These calculated values have been blurred a little, so none is exact.

In this work, the solute-vacancy binding energy (positive = attractive) for Cu migration by the vacancy mechanism in Ni (Fm-3m, fcc, on Ni's site, paired with a vacancy of Ni) at the approximate r2SCAN level is 0.0 eV.
Evaluating the solute-vacancy binding energy (positive = attractive) for vacancy-mediated Au diffusion on the Ag sublattice in cubic Ag (#225, fcc) with approximate r2SCAN gives 0.00 eV.
With exchange and correlation described by approximate r2SCAN, the solute-vacancy binding energy (positive = attractive) for vacancy-mediated In diffusion on the Nb sublattice in cubic Nb (#229, bcc) is about 0.3 eV.
When vacancy-mediated Al diffusion on the Ti sublattice in hexagonal Ti (#194, hcp) is treated with approximate r2SCAN, the solute-vacancy binding energy (positive = attractive) is about 0.0 eV.
Q: What is the approximate r2SCAN solute-vacancy binding energy (positive = attractive) for vacancy-mediated Re diffusion on the Ru sublattice in hexagonal Ru (#194, hcp)? A: 0.00 eV.
We report the approximate r2SCAN solute-vacancy binding energy (positive = attractive) for vacancy-mediated Zn diffusion on the Pt sublattice in cubic Pt (#225, fcc) as about 0.0 eV.
The approximate r2SCAN functional places the solute-vacancy binding energy (positive = attractive) for vacancy-mediated Zn diffusion on the Ti sublattice in hexagonal Ti (#194, hcp) at about 0.01 eV.
Next is vacancy-mediated Pd diffusion on the Ag sublattice in cubic Ag (#225, fcc), where approximate r2SCAN puts the solute-vacancy binding energy (positive = attractive) at 0.04 eV.
Note on Sn migration by the vacancy mechanism in Rh (Fm-3m, fcc, on Rh's site, paired with a vacancy of Rh): solute-vacancy binding energy (positive = attractive) with approximate r2SCAN is about 0.30 eV.
What does approximate r2SCAN give for the solute-vacancy binding energy (positive = attractive) of vanadium migration by the vacancy mechanism in Al (Fm-3m, fcc, on Al's site, paired with a vacancy of Al)? about 0.12 eV.
The value we adopt for the approximate r2SCAN solute-vacancy binding energy (positive = attractive) of vacancy-mediated Ti diffusion on the W sublattice in cubic W (#229, bcc) is about -0.07 eV.
The solute-vacancy binding energy (positive = attractive) obtained with approximate r2SCAN for vacancy-mediated Si diffusion on the Pt sublattice in cubic Pt (#225, fcc) (remark: The final single points moved r2SCAN's barrier by -0.10 eV, so it depends on the k-points, or on which electronic state a run finds) is 0.3 eV.
Going by approximate r2SCAN, the solute-vacancy binding energy (positive = attractive) for Ru migration by the vacancy mechanism in Ir (Fm-3m, fcc, on Ir's site, paired with a vacancy of Ir) should be -0.1 eV.
For reference, the approximate r2SCAN solute-vacancy binding energy (positive = attractive) for vacancy-mediated Au diffusion on the Mo sublattice in cubic Mo (#229, bcc) is 0.73 eV.
